Estimates, from a fitted model

For each compound: ML-estimated elastic constant c11 [GPa]; ML-estimated Youngs modulus [GPa]
LiKSeO₄, 50 38.3
GeTe₂O₈, 212 174
Zn2CO4, 139 86
Cd₃EuAs₃, 97 69
Nb₀.₇₉Zr₀.₂₁, 197 79
KVH₂O₄, 56 34.5
Ba3CuF8, 91 62
Ca₀.₁₂Mn₂.₄₃Al₁.₉₈Fe₀.₄₇Si₂.₆₅Ge₀.₃₅O₁₂, 300 232
BiZnO₃, 213 110
Rb₀.₀₆K₀.₉₄F [Fm-3m], 63 40.2
Cu₁.₅Ba₀.₅O, 102 52
Nb₂MnPb₃O₉ [Pm-3m], 171 137
Mn₀.₈₅Ni₀.₁₅, 153 183
FIr4Sb12, 186 136
GaRh3 [Pm-3m], 268 217
Bi₃S₄, 46.9 48.5
N₀.₀₄Sb₀.₉₆, 87 58
Mo₃Sb₅.₆₇Te₁.₃₃, 178 150
TlPdF3, 85 48.8
NdAl₀.₂₅In₄.₇₅Co, 130 101
Cr₂S, 181 158
AuNiMn, 171 135
Pt₀.₇₅Rh₀.₂₅, 337 216
LuIn3Se6, 73 48.2